Approximate values from a learned model for materials that may not exist.

crystal; symmetry; system; theory; remark; result
CoMnS2; P-4m2; -; ML-r2SCAN+rVV10; -; formation energy from the elements -0.70 eV/atom
monoclinic UK2Br4Cl2; C2/m; -; ML-r2SCAN+U+rVV10 and HSE06; -; ε_∞ 2.90
orthorhombic CuOHBr; Pbca; point defect Mn_{Cu}; ML-r2SCAN with HSE06 band edges; further charges may be stable; ε(-1/0) − E_v 2.35 eV
BaMg3O4; Pmmn; (100) surface; ML-r2SCAN; -; ionization potential (IP) 4.04 eV